Estimates, from a fitted model

# ML-estimated band gap [electron-volts]; ML-estimated compression modulus [GPa]
K2Co2Ag4O5 = 1.6, 54
GaN0.84As0.16 = 2.2, 162
CsScCoTe3 = 0.69, 21.8
YCu0.98V0.02OSe = 2.4, 89
In2Ag2SbI11 = 2.1, 14.0
K0.95Cs0.05Cu2BiS3 = 1.3, 33.0
Hf2CuSe6 = 0.73, 44.7
Pb2.85Zn0.15MgNb2O9 = 3.5, 103
Al0.64Ga0.36As = 2.2, 75
Rb2BaZrSe4 = 2.6, 20.5
Y2ZnSe4 = 1.8, 62
Mn(ZnAs)2 = 1.1, 59
GdTmSe3 = 1.5, 67
Zr3SiO8 = 5.7, 221
Ge0.4Si0.6V4S8 = 0.46, 83
GdAl3S6 = 2.9, 59